Estimates, from a fitted model

Columns: ML-estimated static dielectric constant; ML-estimated energy gap [eV]
K2Ca2Zn2Si3O11 (Imma): 8 5.5
NaNbCoO4: 15 2.4
Ta0.12Cr0.88O2: 18 0.77
Sr4CaTa4O15: 34 4.4
Sn7SI18: 17 2.1
GdCa2NbO6: 29 4.1
PrZnAsS5: 13 2.1
AsO12P3Te: 10 4.5
Sr1.95Ba0.05ZrSe4: 31 1.3
Na2Mg3Se4O12 (C2/c): 7.3 5.4
K0.99In0.01Cl: 4.8 7.9
BaSr(CrO4)2: 10 2.6